Surrogate-model predictions (not calculations):

[ML-r²SCAN] Ba3ScIr2O9 in P63/mmc, neutral V_O defect, O-rich: formation energy = 3.24 eV
[ML-r²SCAN+rVV10 with HSE06 band edges] orthorhombic NiGe(101)/orthorhombic CaBr2(010) stack (remark: this method failed a lab check): n-type SBH = 2.91 eV
[ML-r²SCAN] Li10Ta9V6O15 in P4/mbm: predicted band gap = 0.00 eV
[ML-r²SCAN with HSE06 band edges] IrGe on 6H-SiC(0001) (remark: this method failed a lab check): n-type SBH = 1.51 eV
[ML-r²SCAN] Cu2Al2O5 in P21/c, neutral V_Al defect, Al-rich: formation energy = 10.40 eV
[ML-r²SCAN] TiRhCo4Si2 in Amm2: G = 97 GPa
[ML-r²SCAN+rVV10] glassy Ge9Sb27Se49Te15 (remark: a learned potential made the glass): formation energy = -0.14 eV atom⁻¹
[ML-r²SCAN] BiMoO4F in P21/c: effective hole mass = 1.81 m₀
[ML-HSE06+D3] BaBi2S4 in R-3m: predicted band gap = 1.49 eV
[ML-r²SCAN] Cs4Rb2CdIrF12 in P1: G = 10.7 GPa
[ML-r²SCAN] Cs4K2Tl3In3F24 in R-3m, temp. 300 K: lattice thermal conductivity κ_pure of isotopically pure material = 0.57 W m⁻¹ K⁻¹
[ML-r²SCAN+U, with HSE06's ε∞] ZnTa2O6 in P321: static dielectric constant κ = 44.8
[ML-RPBE] Pt2AgIn4 (10-14) in R-3m: adsorption energy of CH3 calculated with the RPBE functional = 1.06 eV
[ML-r²SCAN] Co2Ge in P-31m, neutral V_Co defect, Co-rich: formation energy = 0.12 eV
[ML-r²SCAN] BaSr3Ga in C2/m, Ba and Ga on each other's sites, charge: 0: formation energy of a pair of neighbouring anti-site defects = 1.47 eV
[ML-r²SCAN] Zn3Ga6AgBS14 in P-3m1 (remark: without LO-TO splitting): highest phonon wavenumber at q = 0 (without LO–TO splitting) = 644 cm⁻¹